Compound & Symmetry & System & Method & E$_{surf}$ [J/m^2] \\
\hline
Sb$_{2}$SiBi$_{4}$ & R3m, no. 160 & (01$\bar{1}$2) slab & ML-r²SCAN+rVV10 & 0.50 \\
CdSc$_{4}$InO$_{8}$ & F$\bar{4}$3m, no. 216 & (111) slab & ML-r²SCAN & 0.75 \\
SiV$_{3}$O$_{6}$ & P6$_{3}$/mcm, no. 193 & (0001) slab & ML-r²SCAN & 1.41 \\
ReFeB & Pnma, no. 62 & (210) slab & ML-r²SCAN & 2.83 \\
Sr$_{5}$InFe$_{6}$Sn & P4mm, no. 99 & (001) slab & ML-r²SCAN+rVV10 & 0.41 \\
Rh$_{9}$O$_{2}$V$_{4}$ & P$\bar{3}$c1, no. 165 & (01$\bar{1}$4) slab & ML-r²SCAN & 2.09 \\
TbTi4N6 & Cmcm, orthorhombic & (001) facet & ML-r²SCAN & 1.82 \\
SrHg$_{3}$Bi$_{2}$Mo$_{2}$Pd & P4/mmm, no. 123 & (001) slab & ML-r²SCAN & 0.35 \\
RbTi5Se8 & C2/m & (20-3) surface & ML-r²SCAN & 0.39 \\
CrAl$_{5}$ & R$\bar{3}$c, no. 167 & (10$\bar{1}$1) slab & ML-r²SCAN & 1.24 \\
Cs2KScAs2 & Ibam & (021) surface & ML-r²SCAN+rVV10 & 0.40 \\
Th2CAs & I-42d & (103) surface & ML-r²SCAN+rVV10 & 1.42 \\
KGdGeSe$_{4}$ & P2$_{1}$, no. 4 & (311) slab & ML-r²SCAN+rVV10 & 0.41 \\
InF3 & Pnma & (110) surface & ML-r²SCAN & 0.71 \\
Li$_{3}$SiTe$_{3}$ & P$\bar{3}$1m, no. 162 & (0001) slab & ML-r²SCAN+rVV10 & 0.25 \\
La$_{2}$Si$_{2}$Ga & C2/c, no. 15 & (010) slab & ML-r²SCAN & 0.97 \\
MnPdZn & P4/mmm & (110) surface & ML-r²SCAN & 1.42 \\
BiAs$_{3}$Te$_{6}$ & Cm, no. 8 & (100) slab & ML-r²SCAN & 0.12 \\
GdNbSi2 & Cmcm, orthorhombic & (010) facet & ML-r²SCAN & 1.58 \\
MgFeCo$_{2}$C & P4/mmm, no. 123 & (101) slab & ML-r²SCAN & 2.10 \\
tin ditelluride & Pa$\bar{3}$, no. 205 & (311) slab & ML-r²SCAN+rVV10 & 0.25 \\
ZnSc$_{2}$Se$_{4}$ & P6$_{3}$mc, no. 186 & (10$\bar{1}$0) slab & ML-r²SCAN+rVV10 & 0.71 \\
Ba3MgAg18Te7S6 & Amm2 & (001) surface & ML-r²SCAN & 0.36 \\
Hf$_{2}$Ru$_{3}$Pt$_{4}$ & C2/m, no. 12 & (001) slab & ML-r²SCAN & 1.98 \\
PbSn$_{2}$ZnTe$_{4}$ & Cm, no. 8 & (11$\bar{3}$) slab & ML-r²SCAN+rVV10 & 0.34 \\
CoSbZnGa & F$\bar{4}$3m, no. 216 & (110) slab & ML-r²SCAN & 0.44 \\
NiPtGaSi & P21 & (100) surface & ML-r²SCAN & 1.14 \\
V$_{3}$Ga$_{4}$Re$_{3}$Si$_{2}$B$_{7}$ & Cmm2, no. 35 & (010) slab & ML-r²SCAN & 1.57 \\
W$_{5}$As$_{3}$ & P6$_{3}$/mcm, no. 193 & (0001) slab & ML-r²SCAN & 0.90 \\
AlMo$_{3}$N$_{5}$ & R$\bar{3}$c, no. 167 & (02$\bar{2}$1) slab & ML-PBEsol & 2.51 \\
Au$_{2}$YAl & Fm$\bar{3}$m, no. 225 & (100) slab & ML-PBEsol & 1.26 \\
CaHfSe3 & Pnma & (101) surface & ML-r²SCAN+rVV10 & 0.65 \\